# Properties predicted by machine learning for materials that may not exist

crystal; space group; theory; unscreened plasma energy of the conduction electrons [eV]
Ca4Rh2Ag5; P2/m, no. 10; ML-r²SCAN; 3.73
Ca2Sr6Sn3; P-62m; ML-r²SCAN; 1.08
La2Pd3TlAl4; P-4m2, no. 115; ML-r²SCAN; 4.06
LaMgPt6; P4/mmm, no. 123; ML-r²SCAN; 4.50
PdAg2Bi; F-43m, no. 216; ML-r²SCAN; 5.22
Lu6ON5; C2/m; ML-r²SCAN; 4.16
Ni2Si; I4/mmm, no. 139; ML-r²SCAN; 6.19
CaAlGe; P-6m2; ML-r²SCAN; 4.02
SrPtAu; P2_1/c, no. 14; ML-r²SCAN; 2.83
RhPtCuTc; Pmmm, no. 47; ML-r²SCAN; 5.59
Y4IrCu3; Im-3m, no. 229; ML-r²SCAN; 4.75
FAg8Al4; I4/mmm; ML-r²SCAN; 5.96
MnFeSb; F-43m, no. 216; ML-r²SCAN; 3.62
Pd4Au3Pb; Fmmm, no. 69; ML-r²SCAN; 4.91
Mg5TiRu4; P4/mmm, no. 123; ML-r²SCAN; 4.77
AlZn4; P4/mmm; ML-r²SCAN; 9.91
Ir4Pt5Al; P4/mmm, no. 123; ML-r²SCAN; 6.22
TiPd4Sn5; P4/mmm, no. 123; ML-r²SCAN; 4.27
Sn3Cu2In3; Cmcm; ML-r²SCAN; 6.09
Ba2Ag2Ga; C2/m; ML-r²SCAN; 2.32
RuRh2; C2/m; ML-r²SCAN; 7.36
Sr2Ag4InBi3; P-4m2, no. 115; ML-r2SCAN+rVV10; 3.62
La5In2Sn2; Cmce, no. 64; ML-r²SCAN; 1.75
Ac6As5Te; C2/m; ML-r2SCAN+rVV10; 2.82